formula & space group & case & functional & remark & result \\
\hline
non-crystalline Ti25.08Nb6.51Mg0.98O67.43 & - & - & ML-DFT (r2SCAN) & a learned potential made the glass & static dielectric constant 30 \\
I4/mmm In(101) on I41/a CaWO4(001) & - & - & ML-r²SCAN+rVV10 & this method failed a lab check & separation work 0.3 J m⁻² \\
PtTlF5 & #2 & - & ML-r²SCAN+U and HSE06 & - & electronic part of the relative permittivity (εel) 3.0 \\
InSe & P-6m2 & F on Se's site & ML-hybrid DFT (HSE06) & further charges may be stable & (+/0) level relative to the valence band maximum 0.9 eV \\